Properties predicted by machine learning for known or invented materials (not first-principles results).

Calculations on ZrIr3B2 [P6/mmm] with ML-PBEsol with spin–orbit coupling yield an intrinsic resistivity at 300 K of 45.1 micro-ohm cm.

Calculations on Ca5Rh4Si10 [P4/mbm] with ML-DFT (PBEsol) yield an intrinsic resistivity at 300 K of 88 micro-ohm cm.

Calculations on neptunium dihydride [I4/mmm] with ML-PBEsol with spin–orbit coupling yield an intrinsic resistivity at 300 K of 35.3 micro-ohm cm.

With ML-DFT (r2SCAN), we obtain for SrCo2NbZn2 [P3m1] an intrinsic resistivity at 300 K of 55 micro-ohm cm.